Estimates only: a machine-learned model predicted what each named method would give, and no value below is a calculation or measurement. Some random noise has been added.

The estimated HSE prediction for the total vacancy-dopant binding energy of a vacancy decorated with two B and one Bi on adjacent substitutional sites in diamond-cubic Ge (Fd-3m) (remark: all defects neutral) is 2.11 eV.
The pair binding energy (neutral pair from neutral constituents, positive = bound) for vanadium replacing silicon next to interstitial niobium in zincblende SiGe (atomically ordered alloy), according to estimated HSE, is about 2.3 eV.
The estimated HSE data give the complex binding energy for neutral pair from neutral constituents (isolated defects minus complex) for the complex formed by vanadium at an interstitial site and scandium at an interstitial site in diamond cubic Si as about 1.6 eV.
The value we adopt for the estimated HSE binding energy (positive if they attract) (between neutral defects) of the Cl_Si–Nb_Si complex in diamond cubic Si (Fd-3m) is 1.9 eV.
Our estimated HSE estimate of the binding energy (positive if they attract) (between neutral defects) for an O atom occupying a Si lattice site adjacent to an interstitial H atom (O_Si–Hᵢ) in zinc-blende SiGe (an ordered alloy) is about 2.3 eV.
The estimated HSE prediction for the complex binding energy (isolated defects minus complex) for neutral pair from neutral constituents of Au on Si's site next to interstitial Cu in zinc-blende SiGe (F-43m, an ordered alloy) is 1.2 eV.
The estimated HSE functional places the binding energy of the complex for neutral defects (energy cost of separating the pair) for a pair made of Ba at the Si position and Ru in an interstitial position in zinc-blende SiGe (an ordered alloy) at about 2.4 eV.
Entry for the complex formed by S in an interstitial position and Ta in an interstitial position in α-germanium: estimated HSE binding energy (energy released on pairing) for neutral defects = 1.3 eV.
With the estimated HSE functional, the interstitial trapping energy (energy before capture minus energy after, neutral charge states throughout) for the complex formed when the Ru_i defect joins the Bi3V complex in Si works out to about 1.59 eV.
According to estimated HSE, the total binding energy (fully separated minus clustered, neutral charge states throughout) for the vacancy-dopant cluster C2SV in α-Ge equals about 2.8 eV.
According to estimated HSE, the interstitial-to-cluster binding energy for interstitial tantalum trapped by a monovacancy with two As substituted in its first shell in diamond-cubic Ge (Fd-3m) (remark: all defects neutral) equals 2.9 eV.
The trapping energy (energy released when the neutral cluster binds one more neutral interstitial) that estimated HSE assigns to the dopant-decorated vacancy P4V in Si-I with an interstitial oxygen atom attached is -0.2 eV.
Going by estimated HSE, the pairing energy for neutral pair from neutral constituents (energy released on pairing) for the Hf–Sn complex (Hf_i–Sn_Si) in zincblende SiGe (F-43m, an ordered alloy) should be -0.05 eV.
At the estimated HSE level, the incremental interstitial binding energy for a vacancy whose nearest neighbours include three N in diamond-cubic Ge with interstitial gold attached (remark: all defects neutral) is about 3.26 eV.
